Estimates, from a fitted model

Fe2.68Co0.3O4, ML-estimated high-frequency dielectric constant: 6.0 (RT)
The ML-estimated electronic dielectric constant of NI3 is 13 (room temperature).
GeC is associated with an ML-estimated optical dielectric constant of 7.2.
Cs0.4Rb1.6S is described by an ML-estimated high-frequency dielectric constant of 2.90.